Machine-learning estimates, not calculations

| Crystal | Space group | Case | Theory | Remark | Result |
|---|---|---|---|---|---|
| MgO | Fm-3m | vacancy of Mg next to interstitial Cu | surrogate HSE06 | - | binding energy (positive if they attract) (v_Mg(-1) + Cu_i(+2) → v_Mg–Cu_i(+1)) 3.48 eV |
| ordered Hf0.5Zr0.5O2 | Pc, No. 7 | zinc–silver defect pair (Zn(Zr)–Ag(Hf)), atomically ordered alloy | surrogate HSE06 | shallow levels aren't counted | transition level above valence band (0/-1) 0.84 eV |
| monoclinic ZrO2 | P2_1/c, No. 14 | antimony–nitrogen defect pair (Sb(Zr)–N(O)) | ML-predicted HSE06 | - | binding energy (positive if they attract) (Fermi level at mid-gap) 0.76 eV |
| 4H-SiC | P63mc | Cl on C's site next to Ni on C's site | ML-HSE06 | - | binding energy (positive if they attract) (Cl_C(+1) + Ni_C(-1) → Cl_C–Ni_C(0)) 1.78 eV |
| wurtzite GaN | P6_3mc, No. 186 | phosphorus–lanthanum defect pair (P(N)–La(Ga)) | estimated HSE06 | shallow levels aren't counted | transition level below conduction band (+4/+2) 2.99 eV |
| 2H-MoS2 | - | vacancy–copper defect pair (V(S)–Cu(Mo)) | ML-HSE06 | - | binding energy (positive if they attract) (between neutral defects) 1.42 eV |
| Sc2O3 | Ia-3 | As migration by the vacancy mechanism, bixbyite, on Sc's site, paired with a vacancy of Sc, charge -1 | ML-estimated r2SCAN | - | migration barrier 2.64 eV |
| alpha-quartz GeO2 | P3121 | Al on Ge's site next to Fe on Ge's site | estimated HSE06 | - | binding energy (positive if they attract) (Al_Ge(0) + Fe_Ge(+1) → Al_Ge–Fe_Ge(+1)) 0.73 eV |
| alpha-quartz SiO2 | - | scandium–magnesium defect pair (Sc(Si)–Mg(Si)) | ML-HSE06 | shallow levels aren't counted | transition level above valence band (0/-1) 2.41 eV |
| wurtzite AlN | - | manganese interstitial migration, charge state +2 | ML-r2SCAN | - | migration barrier 2.08 eV |
| AlAs | F-43m | Br migration by the interstitial mechanism, zinc-blende, charge -1 | estimated HSE06 | - | migration barrier 1.1 eV |
| bixbyite In2O3 | - | manganese interstitial migration, charge state +1 | surrogate r2SCAN | - | migration barrier 0.81 eV |
| BAs | F-43m | Ti migration by the interstitial mechanism, zinc-blende, charge +2 | ML-predicted HSE06 | - | migration barrier 2.6 eV |
| monoclinic HfO2 | P21/c | N on O's site next to interstitial N | surrogate HSE06 | - | binding energy (positive if they attract) (N_O(-1) + N_i(+1) → N_O–N_i(0)) 1.54 eV |
| 2H-WS2 | P63/mmc | B on W's site next to Ta on W's site | ML-estimated HSE06 | - | binding energy (positive if they attract) (B_W(0) + Ta_W(-1) + h⁺ → B_W–Ta_W(0)) 0.39 eV |
| hexagonal La2O3 | P-3m1, No. 164 | silicon–beryllium defect pair (Si(La)–Be(La)) | surrogate HSE06 | shallow levels aren't counted | transition level above valence band (+3/+2) 0.42 eV |
| SnO | P4/nmm | Pd migration by the interstitial mechanism, tetragonal, charge 0 | surrogate HSE06 | - | migration barrier 0.7 eV |
| corundum Al2O3 | - | tellurium interstitial migration, charge state -2 | ML-predicted r2SCAN | - | migration barrier 1.85 eV |
| β-Si3N4 | - | bromine–arsenic defect pair (Br(N)–As(Si)) | estimated HSE06 | shallow levels aren't counted | transition level above valence band (-2/-3) 5.48 eV |
| monoclinic Ga2O3 | - | selenium–phosphorus defect pair (Se(O)–P(Ga)) | ML-HSE06 | - | binding energy (positive if they attract) (between neutral defects) 0.46 eV |
| TiSi2 | Fddd | Sb migration by the vacancy mechanism, C54, on Si's site, paired with a vacancy of Si | ML-r2SCAN | - | migration barrier 1.05 eV |
| zinc-blende CdTe | - | tellurium-vacancy-assisted migration of tellurium-site nitrogen, charge state -1 | ML-predicted r2SCAN | - | migration barrier 1.86 eV |
| ZrSiO4 | I41/amd | Br migration by the interstitial mechanism, zircon-type, charge -1 | ML-HSE06 | - | migration barrier 0.16 eV |
| Cu2O | Pn-3m | vacancy of O next to interstitial Ni | ML-HSE06 | - | binding energy (positive if they attract) (between neutral defects) 0.47 eV |
| zinc-blende BN | - | potassium–tantalum defect pair (K(i)–Ta(B)) | ML-predicted HSE06 | - | binding energy (positive if they attract) (Ta_B(0) + K_i(+1) → Ta_B–K_i(+1)) 0.75 eV |
| diamond cubic Si | Fd-3m, No. 227 | sulfur–chlorine defect pair (S(Si)–Cl(Si)) | surrogate HSE06 | shallow levels aren't counted | transition level above valence band (+2/+1) 0.56 eV |
| rhombohedral AlLaO3 | R-3c, No. 167 | cadmium–silver defect pair (Cd(Al)–Ag(Al)) | estimated HSE06 | - | binding energy (positive if they attract) (Ag_Al(0) + Cd_Al(0) → Ag_Al–Cd_Al(0)) 0.38 eV |
| C | Fd-3m | interstitial Co next to interstitial F | ML-HSE06 | - | binding energy (positive if they attract) (Fermi level at mid-gap) 1.61 eV |
| diamond-cubic Ge | Fd-3m, No. 227 | chromium–boron defect pair (Cr(i)–B(Ge)) | ML-estimated HSE06 | - | binding energy (positive if they attract) (between neutral defects) 1.15 eV |
| cubic Y2O3 | Ia-3 | C on Y's site next to Ti on Y's site | ML-predicted HSE06 | shallow levels aren't counted | transition level below conduction band (+2/+1) 2.03 eV |
| CuAu-type In0.5Ga0.5As | - | carbon–rhenium defect pair (C(i)–Re(Ga)), atomically ordered alloy | estimated HSE06 | - | binding energy (positive if they attract) (between neutral defects) 0.75 eV |
| tetragonal rutile SnO2 | - | vacancy–scandium defect pair (V(Sn)–Sc(Sn)) | estimated HSE06 | - | binding energy (positive if they attract) (Sc_Sn(0) + v_Sn(0) → Sc_Sn–v_Sn(0)) 1.62 eV |